At the ML-DFT-r2SCAN level, crystalline Ti3YN4 on amorphous ZrO2 with 7 O/nm² between them (remark: a learned potential made the glass; this method failed a lab check) shows an effective work function of 4.7 eV.
According to ML-DFT-r2SCAN, SnZr on an a-Al<sub>2</sub>O<sub>3</sub> substrate, with 4.5 interfacial O atoms per nm² (remark: a learned potential made the glass; this method failed a lab check) has an effective work function of 4.2 eV.
According to ML-DFT-r2SCAN, crystalline OsTiN2 on amorphous HfO2 (remark: a learned potential made the glass; this method failed a lab check) has an effective work function of 4.1 eV.
At the ML-DFT-r2SCAN level, CoLa on an a-HfO<sub>2</sub> substrate, with 4.5 interfacial O atoms per nm² (remark: a learned potential made the glass; this method failed a lab check) shows an effective work function of 3.4 eV.
At the ML-DFT-r2SCAN level, crystalline Nb<sub>3</sub>AlN<sub>4</sub> on an a-HfO<sub>2</sub> substrate (remark: a learned potential made the glass; this method failed a lab check) shows an effective work function of 4.0 eV.
According to ML-DFT-r2SCAN, largely disordered Lu on an a-Al<sub>2</sub>O<sub>3</sub> substrate (remark: a learned potential made the glass; this method failed a lab check) has an effective work function of 3.3 eV.
According to ML-DFT-r2SCAN, Ta<sub>3</sub>Pt on an a-HfO<sub>2</sub> substrate (remark: a learned potential made the glass; this method failed a lab check) has an effective work function of 3.8 eV.
According to ML-DFT-r2SCAN, crystalline Ni3Mo on amorphous HfO2 (remark: a learned potential made the glass; this method failed a lab check) has an effective work function of 4.4 eV.
At the ML-DFT-r2SCAN level, AgMg on an a-ZrO<sub>2</sub> substrate, with 2 interfacial O atoms per nm² (remark: a learned potential made the glass; this method failed a lab check) shows an effective work function of 3.7 eV.
According to ML-DFT-r2SCAN, crystalline Zr<sub>3</sub>Mg on an a-ZrO<sub>2</sub> substrate, with 7 interfacial O atoms per nm² (remark: a learned potential made the glass; this method failed a lab check) has an effective work function of 3.5 eV.
According to ML-DFT-r2SCAN, Rh3Hf on amorphous ZrO2 (remark: a learned potential made the glass; this method failed a lab check) has an effective work function of 4.4 eV.
According to ML-DFT-r2SCAN, InPt on an a-HfO<sub>2</sub> substrate, with 7 interfacial O atoms per nm² (remark: a learned potential made the glass; this method failed a lab check) has an effective work function of 5.4 eV.
At the ML-DFT-r2SCAN level, La<sub>3</sub>Lu on an a-ZrO<sub>2</sub> substrate, with 4.5 interfacial O atoms per nm² (remark: a learned potential made the glass; this method failed a lab check) shows an effective work function of 3.5 eV.
At the ML-DFT-r2SCAN level, crystalline Ti3AlC4 on amorphous HfO2 with 2 O/nm² between them (remark: a learned potential made the glass; this method failed a lab check) shows an effective work function of 3.5 eV.
At the ML-DFT-r2SCAN level, SrZn on an a-HfO<sub>2</sub> substrate (remark: a learned potential made the glass; this method failed a lab check) shows an effective work function of 3.3 eV.
According to ML-DFT-r2SCAN, Tc<sub>3</sub>Y on an a-SiO<sub>2</sub> substrate (remark: a learned potential made the glass; this method failed a lab check) has an effective work function of 3.4 eV.
At the ML-DFT-r2SCAN level, crystalline TaV on an a-HfO<sub>2</sub> substrate, with 4.5 interfacial O atoms per nm² (remark: a learned potential made the glass; this method failed a lab check) shows an effective work function of 3.9 eV.
At the ML-DFT-r2SCAN level, Sb<sub>3</sub>Ta on an a-HfSiO<sub>4</sub> substrate (remark: a learned potential made the glass; this method failed a lab check) shows an effective work function of 4.8 eV.
According to ML-DFT-r2SCAN, crystalline CuNi on an a-ZrO<sub>2</sub> substrate (remark: a learned potential made the glass; this method failed a lab check) has an effective work function of 4.5 eV.
At the ML-DFT-r2SCAN level, crystalline Nb3Os on amorphous Al2O3 (remark: a learned potential made the glass; this method failed a lab check) shows an effective work function of 4.1 eV.
According to ML-DFT-r2SCAN, Ru<sub>3</sub>Zr on an a-Al<sub>2</sub>O<sub>3</sub> substrate, with 2 interfacial O atoms per nm² (remark: a learned potential made the glass; this method failed a lab check) has an effective work function of 4.3 eV.
According to ML-DFT-r2SCAN, InTl on an a-HfO<sub>2</sub> substrate (remark: a learned potential made the glass; this method failed a lab check) has an effective work function of 3.9 eV.
At the ML-DFT-r2SCAN level, crystalline Nb<sub>3</sub>ZnN<sub>4</sub> on an a-HfO<sub>2</sub> substrate (remark: a learned potential made the glass; this method failed a lab check) shows an effective work function of 3.9 eV.
According to ML-DFT-r2SCAN, Tc on an a-HfO<sub>2</sub> substrate, with 2 interfacial O atoms per nm² (remark: a learned potential made the glass; this method failed a lab check) has an effective work function of 4.3 eV.
At the ML-DFT-r2SCAN level, NiMo on an a-SiO<sub>2</sub> substrate (remark: a learned potential made the glass; this method failed a lab check) shows an effective work function of 4.3 eV.
At the ML-DFT-r2SCAN level, crystalline CrMo on amorphous Al2O3 with 2 O/nm² between them (remark: a learned potential made the glass; this method failed a lab check) shows an effective work function of 4.2 eV.
According to ML-DFT-r2SCAN, BiMo on an a-SiO<sub>2</sub> substrate (remark: a learned potential made the glass; this method failed a lab check) has an effective work function of 4.0 eV.
At the ML-DFT-r2SCAN level, Hf3Cu on amorphous HfO2 with 4.5 O/nm² between them (remark: a learned potential made the glass; this method failed a lab check) shows an effective work function of 3.6 eV.
At the ML-DFT-r2SCAN level, crystalline MoTi on an a-Al<sub>2</sub>O<sub>3</sub> substrate, with 7 interfacial O atoms per nm² (remark: a learned potential made the glass; this method failed a lab check) shows an effective work function of 4.2 eV.
At the ML-DFT-r2SCAN level, Fe<sub>3</sub>Ni on an a-ZrO<sub>2</sub> substrate (remark: a learned potential made the glass; this method failed a lab check) shows an effective work function of 4.3 eV.
According to ML-DFT-r2SCAN, BaLa on an a-HfSiO<sub>4</sub> substrate (remark: a learned potential made the glass; this method failed a lab check) has an effective work function of 3.6 eV.
At the ML-DFT-r2SCAN level, Al<sub>3</sub>Fe on an a-HfO<sub>2</sub> substrate (remark: a learned potential made the glass; this method failed a lab check) shows an effective work function of 3.4 eV.